Machine-learning estimates, not calculations

According to ML-estimated r2SCAN+rVV10, orthorhombic RuB<sub>2</sub>(001)/tetragonal TaMoN(001) has a W<sub>sep</sub> of 2.28 J/m².